Machine-learning estimates, not calculations

We ran ML-estimated r²SCAN+rVV10 on CaHCl (001) (P4/nmm) with a HgPo (100) (Fm-3m) overlayer (remark: this method failed a lab check: work of separation) and found that its W_sep is 0.3 J m-2.
When P-3m1 Co2AlSi2(11-20) on Cmcm CrB(010) is calculated with ML-estimated r²SCAN+rVV10, the W_sep is 4.11 J m-2.
We ran ML-estimated r²SCAN+rVV10 on PdCoO2 (0001) (R-3m) with a CoGa (110) (Pm-3m) overlayer and found that its W_sep is 4.52 J m-2.
We ran ML-estimated r²SCAN+rVV10 on SiGe (110) (F-43m) with a GdScO3 (100) (Pnma) overlayer and found that its W_sep is 1.85 J m-2.
When CrO2 (110) (P42/mnm) with a Cr2AlC (0001) (P63/mmc) overlayer is calculated with ML-estimated r²SCAN+rVV10, the W_sep is 3.01 J m-2.
When CoGe (110) (C2/m) with a Nb (110) (Im-3m) overlayer is calculated with ML-estimated r²SCAN+rVV10, the W_sep is 4.19 J m-2.
We ran ML-estimated r²SCAN+rVV10 on P4/nmm PrOCl(001) on P63/mmc InGaO3(11-20) and found that its W_sep is 0.68 J m-2.
We ran ML-estimated r²SCAN+rVV10 on Cr2AlC (10-10) (P63/mmc) with a Ni3P (110) (I-4) overlayer and found that its W_sep is 2.13 J m-2.
When Fm-3m PtSn2(111) on P4/nmm PbClF(001) is calculated with ML-estimated r²SCAN+rVV10 (remark: this method failed a lab check: work of separation), the W_sep is 0.28 J m-2.
We ran ML-estimated r²SCAN+rVV10 on I4/mmm HfH2(101) on Pm-3m TmTl(110) and found that its W_sep is 1.94 J m-2.
We ran ML-estimated r²SCAN+rVV10 on the interface between Pt (001) and Ni2B (101) (CuAl2 type) (remark: this method has passed no lab check, and failed one on pairs that react) and found that its W_sep is 4.34 J m-2.
When Fm-3m LaMg3(100) on P-421c Pd4Se(001) is calculated with ML-estimated r²SCAN+rVV10, the W_sep is 4.05 J m-2.